Learned estimates of DFT results.

Cl vacancy migration in monoclinic K$_2$RbCoCl$_6$ (P2) (ion charge: -1, path: the easiest) was studied in ML-r2SCAN+U+rVV10 on a learned potential's paths, where its barrier height for migration equals 0.5 eV.